Q: What does ML-DFT-r2SCAN give for ScHfPd4Ge2 (Amm2)?
A: The optical reflectivity R at 450 nm is 48 %.

Q: What does ML-PBEsol+U give for CaAs8O16 (No. 2)?
A: The birefringence δ is 0.13.

Task: estimate the ML-DFT-HSE06 result for TcCdO4F (No. 15).
Answer: estimated lowest direct bandgap 4.6 eV

Q: What does ML-r2SCAN+rVV10 give for C8H8Cl2S4Zn (Ccce)?
A: The elastic constant C66 is 6 GPa.

Q: What does ML-DFT-r2SCAN give for Y2GeRu4 (No. 43)?
A: The interband imaginary permittivity ε″ at 2 eV is 30.

Q: What does ML-r2SCAN+rVV10 give for Si3As4 (No. 215)?
A: The m*_DOS,h is 1.9 m₀.

Task: estimate the ML-r2SCAN+rVV10 result for GeTe (germanium telluride) (No. 12) (absolute temperature 300 K).
Answer: lattice part of the thermal conductivity along c 1.8 W m-1 K-1

Q: What does ML-DFT-r2SCAN give for SrAlGeF (P4/nmm)?
A: The Debye temperature θ_D from the average phonon frequency is 376 K.